Machine-learning estimates, not calculations

α-Al2O3, complex of S on the O site and Sn on the Al site; ML-estimated hybrid DFT (HSE06); binding energy (positive if they attract) (between neutral defects) 0.52 eV